Every entry in this file is a machine-learned estimate of what the listed functional would return, not a calculated or measured result. Some random noise has been added.

For the pairing energy for neutral defects (energy cost of separating the pair) for Li on Ce's site next to W on Ce's site in ceria (CeO2) (Fm-3m), the estimated DFT-HSE06 value is 0.3 eV.
We consider the (P_O + Sb_O) complex in θ-Al2O3, for which the estimated DFT-HSE06 binding energy (positive if they attract) (between neutral defects) is about 0.52 eV.
Estimated DFT-HSE06 predicts the pair binding energy for neutral pair from neutral constituents (positive means attraction) for the sodium–copper complex (Na_{Ga}–Cu_{i}) in gallium arsenide to be about 1.97 eV.
[estimated DFT-HSE06] The binding energy (neutral pair from neutral constituents, > 0 is attractive) for Ag on Ga's site next to O on Sb's site in zinc-blende GaSb (F-43m) is 1.5 eV.
